Surrogate-model predictions

Ti₃AlN(110)/Li₃NbO₄(110); surrogate r²SCAN+rVV10 (remark: this method failed a lab check: work of separation); ideal work of separation (W_sep) 2.1 J m⁻²
P213 CoSi(100) on Pn-3m Cu2O(111); surrogate r²SCAN+rVV10 (remark: this method failed a lab check: work of separation); ideal work of separation (W_sep) 2.19 J m⁻²
YbIn(111)/hexagonal C(0001); surrogate r²SCAN+rVV10; ideal work of separation (W_sep) 0.84 J m⁻²
Li₂Se(110)/TmNiSb(110); surrogate r²SCAN+rVV10; ideal work of separation (W_sep) 1.35 J m⁻²
VIr₃(100)/HfB₂(0001); surrogate r²SCAN+rVV10; ideal work of separation (W_sep) 6.93 J m⁻²
Nb₃Se₄(112̄0)/Ni(100); surrogate r²SCAN+rVV10; ideal work of separation (W_sep) 1.98 J m⁻²
Cu₂SnTe₃(010)/Zr(101̄1); surrogate r²SCAN+rVV10; ideal work of separation (W_sep) 2.42 J m⁻²
V(110) deposited on MgB-terminated MgB₂(101̄4); surrogate r²SCAN+rVV10 (remark: this method has passed no lab check, and failed one on pairs that react); separation work 3.82 J m⁻²
Co₂AlSi₂(0001)/HfSe₃(101̄); surrogate r²SCAN+rVV10 (remark: this method failed a lab check: work of separation); ideal work of separation (W_sep) 1.02 J m⁻²
LaNi₂(100)/TiTc(111); surrogate r²SCAN+rVV10; ideal work of separation (W_sep) 3.53 J m⁻²
CaAgP(101̄0)/cubic CdS(111)B; surrogate r²SCAN+rVV10; ideal work of separation (W_sep) 1.41 J m⁻²
P63/mmc AuSn(10-10) on Pnma SrZrO3(010); surrogate r²SCAN+rVV10 (remark: this method failed a lab check: work of separation); ideal work of separation (W_sep) 0.82 J m⁻²
Cu₂GeTe₃(121)/Rb₂S(111); surrogate r²SCAN+rVV10 (remark: this method failed a lab check: work of separation); ideal work of separation (W_sep) 0.5 J m⁻²
Cu₃Au(110)/ferroelectric orthorhombic HfO₂(110); surrogate r²SCAN+rVV10 (remark: this method failed a lab check: work of separation); ideal work of separation (W_sep) 1.85 J m⁻²
RhSi(100)/trigonal La₂O₃(0001); surrogate r²SCAN+rVV10 (remark: this method failed a lab check: work of separation); ideal work of separation (W_sep) 1.32 J m⁻²
Hf₂Si(101)/rhombohedral GeTe(112̄0); surrogate r²SCAN+rVV10 (remark: this method failed a lab check: work of separation); ideal work of separation (W_sep) 1.96 J m⁻²
P63/mmc Er(10-10) on R-3m LiRhO2(0001); surrogate r²SCAN+rVV10 (remark: this method failed a lab check: work of separation); ideal work of separation (W_sep) 2.97 J m⁻²
TiAlN₂(001) [rock salt (100)]/Bi₂GeTe₄(0001); surrogate r²SCAN+rVV10 (remark: this method failed a lab check: work of separation); ideal work of separation (W_sep) 0.91 J m⁻²
Zr₂Si(101)/CdZnTe₂(112) [zincblende (110)]; surrogate r²SCAN+rVV10 (remark: this method failed a lab check: work of separation); ideal work of separation (W_sep) 1.76 J m⁻²
Fm-3m Th(111) on P42/mnm Ti2N(111); surrogate r²SCAN+rVV10; ideal work of separation (W_sep) 2.89 J m⁻²
AgInS₂(101)/ScPO₄(100); surrogate r²SCAN+rVV10; ideal work of separation (W_sep) 0.39 J m⁻²
Rh₂S₃(010)/ScNiSb(110); surrogate r²SCAN+rVV10; ideal work of separation (W_sep) 2.51 J m⁻²
TmAu(100)/Co₂MnSi(111); surrogate r²SCAN+rVV10; ideal work of separation (W_sep) 3.94 J m⁻²
I4/mmm Ba3In2O6(001) on Fm-3m PbSe(100); surrogate r²SCAN+rVV10; ideal work of separation (W_sep) 1.15 J m⁻²